In5Fe2Au4 (No. 10)
functional: ML-r²SCAN
degree of transport spin polarisation: 41 %

Li2Rb3K3Br8 (No. 167)
functional: ML-r2SCAN+rVV10
phonon free energy Fph(600 K): -241 meV atom⁻¹

In4AgIr (No. 140)
functional: ML-r²SCAN
stiffness matrix element C44: 19 GPa

LaAu2In (Pmmn)
functional: ML-r²SCAN
product of resistivity and electron mean free path along the most favourable axis: 14 ×10⁻¹⁶ Ω m²

BeMnCl4 (No. 12)
functional: ML-r2SCAN+U+rVV10
splitting between the lowest CB and the next like-spin CB: 0.2 eV

La4CClF2 (No. 10)
functional: ML-r²SCAN
stiffness matrix element C66: 33 GPa

Tl4RuF6 (R-3c)
functional: ML-r2SCAN shifted to the HSE06 gap
refractive index at 589 nm for light polarized along c: 2.1

CoNi2Ge (No. 123)
functional: ML-r²SCAN
degree of transport spin polarisation: 33 %

B4C (R-3m), interstitial H
functional: ML-r2SCAN with HSE06 band edges
remark: further charges may be stable
(0/1+) defect level below the bottom of the conduction band: 0.4 eV

Rb2S2 (No. 189), phosphorus at the sulfur position (P_S)
functional: ML-r2SCAN+rVV10 with HSE06 band edges
remark: further charges may be stable
(0/1+) defect level below the bottom of the conduction band: 2.3 eV

Al7CoLi2 (No. 99)
functional: ML-r²SCAN
position of the lowest plasmon resonance: 15 eV

ZnZrSb2 (No. 59)
functional: ML-r²SCAN
luminous transmittance T_lum for a 10 nm thin film: 22 %